Estimated by a model fitted to DFT

{"compound": "Lu2SiO5 (10-1) [C2/c]/ScNiBi (110) [F-43m] stack", "method": "ML-r²SCAN+rVV10", "separation work [J/m²]": 1.03}
{"compound": "ZrSi2 (010) [Cmcm]/MgS (100) [Fm-3m] stack", "method": "ML-r²SCAN+rVV10", "remark": "this method failed a lab check: work of separation", "separation work [J/m²]": 1.73}
{"compound": "Fm-3m Co2MnSi(111) on R-3c AlF3(10-14)", "method": "ML-r²SCAN+rVV10", "remark": "this method failed a lab check: work of separation", "separation work [J/m²]": 0.81}
{"compound": "Nb5B6 (010) [Cmmm]/Ag2SiS3 (001) [P21/c] stack", "method": "ML-r²SCAN+rVV10", "remark": "this method failed a lab check: work of separation", "separation work [J/m²]": 2.12}
{"compound": "Zr3AlN (001) [Cmcm]/Ta2Si (101) [I4/mcm] stack", "method": "ML-r²SCAN+rVV10", "separation work [J/m²]": 3.63}
{"compound": "Hf3AlN (001) [Cmcm]/Lu (0001) [P63/mmc] stack", "method": "ML-r²SCAN+rVV10", "separation work [J/m²]": 3}
{"compound": "Sb2Te (0001) [P-3m1]/RbHoO2 (10-14) [R-3m] stack", "method": "ML-r²SCAN+rVV10", "remark": "this method failed a lab check: work of separation", "separation work [J/m²]": 0.34}
{"compound": "Ir (111) [Fm-3m]/Ti5Si3 (0001) [P63/mcm] stack", "method": "ML-r²SCAN+rVV10", "separation work [J/m²]": 5.76}
{"compound": "Im-3m V(111) on Pmmn Cu3Al(001)", "method": "ML-r²SCAN+rVV10", "separation work [J/m²]": 3.35}
{"compound": "Fm-3m Ag(100) on Fm-3m ScB12(110)", "method": "ML-r²SCAN+rVV10", "separation work [J/m²]": 2.27}
{"compound": "Zr3O (11-23) [R-3c]/Fe (110) [Im-3m] stack", "method": "ML-r²SCAN+rVV10", "separation work [J/m²]": 4.14}
{"compound": "CoSi (100) [P213]/HfN (100) [Fm-3m] stack", "method": "ML-r²SCAN+rVV10", "separation work [J/m²]": 3.06}
{"compound": "V3S (110) [I-42m]/Na (100) [Im-3m] stack", "method": "ML-r²SCAN+rVV10", "separation work [J/m²]": 0.95}
{"compound": "Tl (10-10) [P63/mmc]/Mn2Au (001) [I4/mmm] stack", "method": "ML-r²SCAN+rVV10", "separation work [J/m²]": 1.79}
{"compound": "P63/mmc Cr2AlC(0001) on P63/mmc Ti(10-11)", "method": "ML-r²SCAN+rVV10", "separation work [J/m²]": 5.13}
{"compound": "Ibam SiS2(010) on P21/c La2Si2O7(011)", "method": "ML-r²SCAN+rVV10", "separation work [J/m²]": 0.29}